These calculated values have been blurred a little, so none is exact

Q: What does approximate HSE06 give for Si occupying one Hf site immediately neighbouring one La atom in place of a host Hf atom in polar orthorhombic HfO2 (remark: the host may rearrange around La_Hf–Si_Hf(+2); the host may rearrange around La_Hf(+1))?
A: The defect-pair binding energy for La_Hf(+1) + Si_Hf(+1) → La_Hf–Si_Hf(+2) is 0.43 eV.